ML-r2SCAN+rVV10 predicts that the Sn(100)/single-layer MoSSe (S side down) contact has an unrelaxed W_sep of 0.4 J/m².

ML-r2SCAN+rVV10 gives the Ta(110)/single-layer HfS2 contact an unrelaxed W_sep of 2.5 J/m².

ML-r2SCAN+rVV10 gives the CoSi2(110)/single-layer h-BN contact an unrelaxed W_sep of 0.3 J/m².

ML-r2SCAN+rVV10 gives monolayer GaS on Al(110) an unrelaxed W_sep of 0.3 J/m².

ML-r2SCAN+rVV10 predicts that the W(100)/single-layer PtTe2 contact has an unrelaxed W_sep of 3.2 J/m².

ML-r2SCAN+rVV10 predicts that monolayer PtSe2 on Sn(101) has an unrelaxed W_sep of 0.5 J/m².

ML-r2SCAN+rVV10 predicts that the Ru(10-11)/single-layer ZrS3 contact has an unrelaxed W_sep of 4.2 J/m².

ML-r2SCAN+rVV10 predicts that the NbS2/single-layer ZrNCl contact has an unrelaxed W_sep of 0.2 J/m².

ML-r2SCAN+rVV10 predicts that the TaN(100)/single-layer GaTe contact has an unrelaxed W_sep of 1.3 J/m².

ML-r2SCAN+rVV10 gives the Pt(111)/single-layer arsenene contact an unrelaxed W_sep of 1.9 J/m².

ML-r2SCAN+rVV10 gives monolayer MoTe2 on Zn(10-10) an unrelaxed W_sep of 0.4 J/m².

ML-r2SCAN+rVV10 gives the Pd(111)/single-layer MoSi2N4 contact an unrelaxed W_sep of 0.6 J/m².